(HfO2)0.95(PbO)0.05 glass by ML-DFT (r2SCAN) (remark: a learned potential made the glass) -> dielectric constant κ (static) 20
Nb3Si (niobium silicide) (Pm-3n) by ML-r2SCAN, quasi-harmonic to first order -> r²SCAN orientation-averaged coefficient of linear thermal expansion at 300 K 7 ppm/°C